compound & space group & theory & permittivity at 633 nm (ε2) \\
\hline
monoclinic Sr$_3$NiC$_4$ & C2/m, no. 12 & ML-r²SCAN & 5.3 \\